Formula; Symmetry; Theory; Energy difference between the first and second conduction bands [eV]
triclinic In4O12Si3; P-1; ML-DFT-r2SCAN; 2.33
trigonal Cu3FrK2Te6; P3m1; ML-r2SCAN+rVV10; 0.28
monoclinic BaS9Sn3Sr2; C2; ML-DFT-r2SCAN; 0.25
triclinic H23Mn16N3S5; P1; ML-r2SCAN+rVV10; 0.13